| Compound | Theory | VBO (film − the substrate) [eV] |
|---|---|---|
| CaSe (100)/Ge (111) | ML-r2SCAN+rVV10 with HSE06 band edges | -2.0 |